Surrogate-model predictions

Calculations on the Be_Hf–Sc_Hf center in HZO (Pc, no. 7) (chemically ordered alloy) with ML-HSE06 yield a pairing energy ((Be_Hf-Sc_Hf)′′′ from Be_Hf′′ + Sc_Hf′, positive = bound) of -0.16 eV.